Surrogate-model predictions

compound, symmetry, system, method, result
c-Si, -, oxygen-tellurium pair (OSi–TeSi), estimated hybrid DFT (HSE06), "pairing energy (neutral pair from neutral constituents, energy released on pairing) 2.56 eV"
B4 ZnO, -, manganese-carbon pair (Mn_Zn–Cᵢ), ML-hybrid DFT (HSE06), "pairing energy (Mn_Zn (q = 0) + Cᵢ (q = +2) -> (Mn_Zn-Cᵢ) (q = +2), energy released on pairing) 0.47 eV"
α-GaN, -, carbon-rhenium pair (CGa–ReGa), surrogate hybrid DFT (HSE06), "pairing energy (p-type limit, E_F = E_v, energy released on pairing) -0.48 eV"
3C-SiC, F-43m, P on C's site next to interstitial Mn, estimated hybrid DFT (HSE06), "pairing energy (P_C (q = +1) + Mnᵢ (q = +2) -> (P_C-Mnᵢ) (q = +3), energy released on pairing) -0.94 eV"
HfZrO₄, "Pc, monoclinic", "germanium-nitrogen pair (GeZr–NO), ordered alloy structure", ML-predicted hybrid DFT (HSE06), "pairing energy (Fermi level at the host's own trapped hole's level, energy released on pairing) 1.24 eV"
monoclinic HfO2, P21/c, I on O's site next to interstitial Mn, ML-predicted hybrid DFT (HSE06), "pairing energy (I_O (q = +1) + Mnᵢ (q = -1) -> (I_O-Mnᵢ) (q = 0), energy released on pairing) 0.8 eV"